Machine-learning estimates, not calculations

Formula  Symmetry  System  Theory  Remark  Transition level above valence band (0/-2) [eV]
monoclinic HfO2  P21/c  B on Hf's site next to Lu on Hf's site  surrogate HSE06 hybrid DFT  shallow levels aren't counted  1.36